Machine-learning estimates, not calculations

{"compound": "HfZrO4", "space_group": "Pc", "system": "nearest-neighbour pair of a vacancy on the Hf sublattice and the Mg_Hf substitutional defect, an ordered alloy", "method": "ML-predicted HSE06", "remark": "shallow levels aren't counted", "energy of the 0/-1 transition below the conduction band bottom [eV]": 4.17}
{"compound": "bixbyite Y2O3", "system": "F replacing an O atom beside B replacing an Y atom", "method": "ML-HSE06", "remark": "shallow levels aren't counted", "thermodynamic charge transition level (+1/-1) from the valence band [eV]": 4.78}
{"compound": "monoclinic HfO2", "space_group": "P21/c", "system": "interstitial Cr next to interstitial H", "method": "surrogate HSE06", "remark": "shallow levels aren't counted", "+2/+1 level relative to the VBM [eV]": 3.23}
{"compound": "zinc-blende CdTe", "system": "Ge on Cd moving with a neighbouring V_Cd [0]", "method": "ML-estimated r2SCAN", "migration enthalpy [eV]": 1.74}
{"compound": "cubic GaP", "system": "first-neighbour pair formed by a single Nb atom replacing Ga and Al on the Ga sublattice", "method": "estimated HSE06", "binding energy (positive if they attract) (Al_Ga(0) + Nb_Ga(-1) → Al_Ga–Nb_Ga(-1)) [eV]": 0.04}
{"compound": "SiC", "space_group": "P63mc", "system": "N migration by the vacancy mechanism, 4H, on C's site, paired with a vacancy of C, charge 0", "method": "ML-predicted r2SCAN", "long-range migration barrier [eV]": 3.82}
{"compound": "2H-WS2", "system": "Mo on W's site next to interstitial Ni", "method": "ML-estimated HSE06", "binding energy of the +1 complex [eV]": -0.08}
{"compound": "anatase TiO2", "space_group": "I41/amd", "system": "Ba_Ti substitution paired with substitutional Si on the O sublattice", "method": "ML-HSE06", "binding energy for Ba_Ti(-2) + Si_O(+4) → Ba_Ti–Si_O(+2) [eV]": 1.59}
{"compound": "monoclinic ZrO2", "system": "one Ta atom in place of a host Zr atom immediately neighbouring Ta at a site normally held by Zr", "method": "estimated HSE06", "remark": "shallow levels aren't counted", "position of the +2/+1 level above the VBM [eV]": 4.35}
{"compound": "orthorhombic Si2N2O", "system": "Cl_O substitution paired with substitutional nitrogen on the oxygen sublattice", "method": "estimated HSE06", "remark": "shallow levels aren't counted", "position of the +1/0 level above the VBM [eV]": 1.52}
{"compound": "B4 ZnO", "system": "nearest-neighbour pair of Ca on the Zn sublattice and S substituting for O", "method": "ML-estimated HSE06", "remark": "shallow levels aren't counted", "ε(+3/+2) measured down from the conduction band edge [eV]": 2.47}
{"compound": "hafnon (HfSiO4)", "system": "fluorine atom at an interstitial site beside an I_O substitution", "method": "ML-HSE06", "energy lowering upon pairing, I_O(+2) + F_i(+1) → I_O–F_i(+3) [eV]": 1.62}